Surrogate-model predictions

estimated r2SCAN+rVV10 gives NbP(101) (I41md)/MoSi2(110) (I4/mmm) an ideal work of separation of 3.1 J/m2.
estimated r2SCAN+rVV10 gives YF3(010) (Pnma)/SiB3(010) (Imma) an ideal work of separation of 0.6 J/m2.
estimated r2SCAN+rVV10 gives Bi(01-12) (R-3m)/KLaTe2(10-14) (R-3m) (remark: this method failed a lab check: work of separation) an ideal work of separation of 0.5 J/m2.
estimated r2SCAN+rVV10 gives MoC(10-10) (P-6m2)/Bi2S3(100) (Pnma) (remark: this method failed a lab check: work of separation) an ideal work of separation of 0.9 J/m2.
estimated r2SCAN+rVV10 gives LaMg(100) (Pm-3m)/NaHoS2(10-14) (R-3m) (remark: this method failed a lab check: work of separation) an ideal work of separation of 1.4 J/m2.
estimated r2SCAN+rVV10 predicts that P-3m1 CaZn2P2(10-11) on P-3m1 BaMg2Bi2(10-11) has an ideal work of separation of 0.7 J/m2.
estimated r2SCAN+rVV10 gives Pm-3m TiRu(100) on P63/mmc LiO(10-12) (remark: this method failed a lab check: work of separation) an ideal work of separation of 8.2 J/m2.
estimated r2SCAN+rVV10 predicts that Hf2Te(100) (C2/m)/NbB2(11-20) (P6/mmm) has an ideal work of separation of 2.6 J/m2.